# Values estimated by a neural network for materials that may not exist

Q: What does ML-HSE06 give for a Ba2GeO4(0 1 0) slab (space group #14) (from the bulk band edges)?
A: The ionization potential (IP) is 5.39 eV.

Task: estimate the ML-r2SCAN result for N-Ta-O glass (28 at.% Ta and 6 at.% O, balance N, ρ = 2.589 g/cm³) (remark: a learned potential made the glass).
Answer: static dielectric constant ε0 21.1